Formula; Method; Interfacial contact potential [eV]
I4/mcm V5Si3(110) on Fm-3m TiC(100), fit 2; ML-r²SCAN+rVV10; -0.40
cubic NiMnSb(111)/cubic Ba₃SnO(110) interface; ML-r²SCAN+rVV10; 2.17